Machine-learning estimates for materials that may not exist (not first-principles results).

We ran ML-r2SCAN meta-GGA on AlFe3Mg2Ni2Pd3 (#12) and found that its bulk modulus is 140 GPa.

We ran ML-DFT (PBEsol) on CRh3Zn (#1) and found that its bulk modulus is 233 GPa.

We ran ML-r2SCAN meta-GGA on CuGa2 on InAlP2(001) and found that its interface energy is 0.52 J/m².

When the (001) facet of LaO3Sb (#62) is calculated with ML-r2SCAN+D4, the ionization energy is 5.14 eV.

When Ta (111) on AgCu2PS4 (010) is calculated with ML-r2SCAN+rVV10 with HSE06 band edges (remark: this method failed a lab check), the electron barrier is 1.82 eV.

When Cd5H2O6 (#164) is calculated with ML-r2SCAN and r2SCAN+rVV10, the static dielectric constant is 13.1.

When the (111) facet of CaPtRhY (#99) is calculated with ML-r2SCAN meta-GGA, the work function is 3.26 eV.

We ran ML-r2SCAN+rVV10 on As5SiZn2 (#121) and found that its mean linear thermal expansion at 300 K is 7.3 ppm/K.

When Ta in Ti at 550 K is calculated with ML-r2SCAN meta-GGA, the free energy of segregation to grain boundaries is -0.21 eV.

When C10H10FNbO3S (#2) is calculated with ML-r2SCAN+rVV10, the mean electron effective mass is 8.8 m_e.

We ran ML-r2SCAN+rVV10 on a-Ta2O5–Al2O3–Nb2O5–HfO2 (55.5 mol% Ta2O5, 13.6 mol% Al2O3, 12.7 mol% Nb2O5, 18.2 mol% HfO2) (remark: a learned potential made the glass) and found that its Young's modulus is 94 GPa.

When Au2IrSr8 (#12) is calculated with ML-r2SCAN+rVV10, the bulk modulus is 19.7 GPa.

We ran ML-HSE06 + SOC on a Ge0.90625Si0.09375/Si0.6875Ge0.28125Sn0.03125 heterostructure on Ge(001) (remark: this method failed a lab check) and found that its electron barrier from the first layer into the second is -0.49 eV.

We ran ML-r2SCAN+rVV10 on amorphous Nb49Hf36W8Bi7 oxide (remark: a learned potential made the glass) and found that its Young's modulus is 80 GPa.

We ran ML-r2SCAN meta-GGA on the (110) facet of Al2KN4Ta (#99) and found that its ionization energy is 4.10 eV.

When the hexagonal BN (0001)/GaF3 (01-12) heterointerface, fit 2 is calculated with ML-r2SCAN+rVV10 with HSE06 band edges, the valence offset (film less substrate) is 5.93 eV.

We ran ML-r2SCAN+rVV10 on Sn (110) on Ag3AsS4 (110) (remark: this method failed a lab check) and found that its work of separation is 0.74 J/m².

When the (0001) facet of BBe2Rh9VZn3 (#143) is calculated with ML-DFT (PBEsol), the surface energy is 2.11 J/m2.

We ran ML-r2SCAN+rVV10 on ordered Ga0.75Al0.25Sb (#215) and found that its mean linear thermal expansion at 300 K is 5.9 ppm/K.

We ran ML-r2SCAN meta-GGA on a solid solution of sodium in palladium at a temperature of 600 K and found that its free energy of segregation to grain boundaries is -0.24 eV.

When H in an interstitial position in I9In4Na5 (#139) is calculated with an ML model of the study of a defect (r2SCAN+rVV10, against HSE06's band edges) (remark: further charges may be stable), the defect's formation energy in mid-gap, under the growth that favours it is 1.45 eV.

When the ZrC (100)/monolayer HfS2 contact is calculated with ML-r2SCAN+rVV10 with HSE06 band edges (remark: this method failed a lab check), the electron barrier is 0.22 eV.

When amorphous C oxynitride with 20% N is calculated with ML-r2SCAN meta-GGA (remark: a learned potential made the glass), the static dielectric constant is 6.02.

We ran ML-r2SCAN meta-GGA on Li2CaSiO4 (Pc) and found that its static dielectric constant is 7.4.

We ran ML-HSE06 + SOC on GaN/Mg0.125Cd0.125Zn0.75O on In0.3125Al0.6875N(0001) (remark: this method failed a lab check) and found that its electron barrier from the first layer into the second is -0.42 eV.

When the (001) facet of AsO5Sb (#92) is calculated with ML-r2SCAN meta-GGA, the surface energy is 1.13 J/m2.

We ran ML-r2SCAN meta-GGA on N2NiSi (#33) and found that its hole mass is 2.57 m_e.

We ran ML-r2SCAN meta-GGA on the dilute limit of W doping in Al (aluminium) and found that its heat of solution from its element is -0.13 eV.

When FeAl6 (100) on TaON (100) is calculated with ML-r2SCAN+rVV10 with HSE06 band edges (remark: this method failed a lab check), the electron barrier is 0.29 eV.

When amorphous Ta47Al43Hf10 oxide is calculated with ML-r2SCAN+rVV10 (remark: a learned potential made the glass), the density is 6.42 g/cm³.

When RbMnCl3 (rubidium trichloromanganate) (#62) is calculated with ML-r2SCAN+U+rVV10, the bulk modulus is 28.8 GPa.

We ran ML-RPBE on the (100) surface of Cu4Ni6Ge5 (F-43m) and found that its work function is 4.51 eV.